None of the values below was calculated or measured; each is a machine-learned estimate of what the named method would yield. Some random noise has been added.

ML-DFT-HSE06 complex binding energy (isolated defects minus complex) for neutral pair from neutral constituents for P on Ge's site next to W on Ge's site in diamond-cubic Ge (Fd-3m): about 1.80 eV.
Note on the 1NN complex of the Co adatom with Sb at a site normally held by S in 1L WS2: neutral-pair binding energy (positive when the pair is more stable than its separate neutral parts) with ML-DFT-HSE06 is 1.75 eV.
Property: binding energy E<sub>b</sub> (isolated defects minus complex) for neutral pair from neutral constituents; system: the Na<sub>i</sub>–Pt<sub>i</sub> complex in wurtzite BeO (P6<sub>3</sub>mc); ML-DFT-HSE06 value: about 2.31 eV.
In the ML-DFT-r2SCAN description of an interface holding 13.5 atoms of S per square nanometre between Ag(111) and Mo5Si3(101) (remark: not checked against measurements), the relaxed film-substrate work of separation is 0.7 J/m².
For an overlayer of Pt3Sn(111) on AlF3(01-12) with 0.55 ML of C at the buried interface (remark: this method failed a lab check: a work of adhesion's change between two substrates), ML-r2SCAN+rVV10 gives the relaxed separation work as 0.4 J/m².
Note on Rh(111)/OsO2(101) with 8.2e14 Mn atoms per square centimetre between film and substrate (remark: not checked against measurements): interfacial work of separation with ML-DFT-r2SCAN is 3.5 J/m².
As for one Al atom in an interstitial position trapped by a vacant site bordered by three Sb in substitutional positions in diamond cubic Si (Fd-3m, No. 227), the interstitial trapping energy (energy before capture minus energy after, neutral charge states throughout) with ML-DFT-HSE06 comes out at 4.0 eV.
The ML-DFT-HSE06 functional places the interstitial detachment energy (cost of moving the added interstitial far from the cluster, all species neutral) for an extra Ag atom between lattice sites added to a vacancy whose nearest neighbours include two C in diamond-cubic Ge (Fd-3m) at 4.6 eV.
If ML-DFT-r2SCAN is used for the Hf_i defect placed at the Bi (arsenic type)-on-Si(001) interface (remark: an idealized interface), the resulting interface segregation energy (referenced to the dopant inside the semiconductor, negative if the best interface site attracts it) is -1.3 eV.
The entry for the O interstitial in the interfacial region of TiGe2/SiGe(001) (remark: an idealized interface) records the ML-DFT-r2SCAN dopant segregation energy as -1.83 eV.
Turning to the complex formed when an interstitial vanadium atom joins a monovacancy with three Ga substituted in its first shell in Ge (remark: all defects neutral), the ML-DFT-HSE06 binding energy of the added interstitial amounts to about 2.4 eV.
If ML-DFT-HSE06 is used for Sr on Si's site next to interstitial Zr in zinc-blende SiGe (F-43m, an ordered alloy), the resulting pairing energy for neutral pair from neutral constituents (isolated defects minus complex) is 2.85 eV.
